According to ML-r2SCAN+rVV10 with HSE06 band edges, Pr on Ba's site in ZnHgBa2S4 in I-42m (in the growth that favours it most) (remark: further charges may be stable) has a defect formation energy E^f for a mid-gap Fermi level of 0.34 eV.